Estimates, from a fitted model

For each compound: ML-estimated electron affinity EA [eV]; ML-estimated average volume per atom [Å³]; ML-estimated Debye θ [kelvin]; ML-estimated energy gap [eV]; ML-estimated heat of formation [eV per atom]
TlBiS3 | 4.1 25.6 167 1.06 -0.29
Cs3Sm3Hg3Ge2Te11 | 3.1 35.7 130 1.11 -0.9
CsCu | 1.7 41.7 96.6 2.35 0.10